Estimates from a network trained on simulations for materials that may not exist (not calculations):

Cu3Te2O6Br2 bilayer
functional: ML-r2SCAN+rVV10
remark: this method failed a lab check
separation energy per unit area: 0.272 J/m²

AuO(OH) bilayer
functional: ML-r2SCAN+rVV10
remark: this method failed a lab check
separation energy per unit area: 0.627 J/m²

bilayer PbSe
functional: ML-r2SCAN+rVV10
remark: this method failed a lab check
separation energy per unit area: 0.359 J/m²

Ru6AgTe6 bilayer
functional: ML-r2SCAN+rVV10
remark: this method failed a lab check
separation energy per unit area: 0.450 J/m²

YTe3 bilayer
functional: ML-r2SCAN+rVV10
remark: this method failed a lab check
separation energy per unit area: 0.380 J/m²

bilayer CaPSe3
functional: ML-r2SCAN+rVV10
remark: this method failed a lab check
separation energy per unit area: 0.215 J/m²

Y2S3 bilayer
functional: ML-r2SCAN+rVV10
remark: this method failed a lab check
separation energy per unit area: 0.296 J/m²

ZrCl2 bilayer
functional: ML-r2SCAN+rVV10
remark: this method failed a lab check
separation energy per unit area: 0.251 J/m²